Surrogate-model predictions

Formula	Symmetry	System	Functional	Pair binding energy for Fermi level at the host's own trapped hole's level (> 0 is attractive) [eV]
monoclinic hafnium oxide	P2₁/c	interstitial H paired with a Sn atom occupying a Hf lattice site	ML-predicted HSE06	0.05